Approximate values from a learned model for real and hypothetical materials (not first-principles results)

Au5Zn7 (C2/m) by ML-r²SCAN → predicted band gap 0.00 eV
monoclinic Mg3Sc2Te6 (Cm, No. 8) by ML-r²SCAN → electronic contribution to the dielectric constant from r2SCAN 7.91
RuGa2 (P4/mmm), (101) surface by ML-r²SCAN → work function Φ 4.60 eV
monoclinic Sc3U2Co2Ru2 (C2/m, No. 12), (20-3) facet by ML-r²SCAN → work function Φ 3.33 eV
HfO2 (210) (Pca2_1)/monoclinic Bi2In4S9 (001) stack, lattice match 2 by ML-r2SCAN+rVV10 with HSE06 band edges → valence-band offset (film minus the substrate) -1.80 eV
monoclinic MgWO4 (010) on monoclinic In2Si2O7 (110) by ML-r2SCAN+rVV10 (remark: this method failed a lab check) → ideal work of separation 1.14 J/m²
monoclinic Sr2Ca3Pt2 (C2/m, No. 12) by ML-r²SCAN → predicted band gap 0.00 eV
amorphous Al47Sn37In16 oxide by ML-r2SCAN+rVV10 (remark: a learned potential made the glass) → ΔE_form -2.38 eV per atom
amorphous P-doped HfO2 (11 cation % P) by ML-r2SCAN+rVV10 (remark: a learned potential made the glass) → mass density 8.57 g/cm³
tetragonal La2Pr3N5 (I4_1/a, No. 88), praseodymium hopping between interstitial positions, ion charge: 3, path: the easiest by ML-r2SCAN on a learned potential's paths → Em 0.95 eV
tetragonal Mg5U2Fe4Cu4Ge5 (I4/mmm, No. 139) by ML-r²SCAN → bulk modulus B 86 GPa
amorphous (Ti0.6Si0.4)O2 by ML-r2SCAN+rVV10 (remark: a learned potential made the glass) → ΔE_form -3.13 eV per atom